Within ML-r²SCAN, YAs on InP(110) is found to have an interface energy of 0.26 J/m².
Within ML-r²SCAN, Ni3B on Si(001), with segregated Zn is found to have an interface energy of 0.27 J/m².
TiZn2 on AlSb(110) was studied in ML-r²SCAN, where its interface energy equals 0.85 J/m².
Within ML-r²SCAN, ZrRu2 on diamond(111) is found to have an interface energy of 3.03 J/m².
Within ML-r²SCAN, β-Ga2O3(100) covered by tungsten diboride is found to have an interface energy of 1.88 J/m².
beryllium telluride (001) covered by platinum monobismuthide was studied in ML-r²SCAN, where its interface energy equals 0.53 J/m².
Ga2AsSb(001) covered by NbIr was studied in ML-r²SCAN, where its interface energy equals 0.91 J/m².
Within ML-r²SCAN, aluminum antimonide (110) covered by zinc is found to have an interface energy of 0.68 J/m².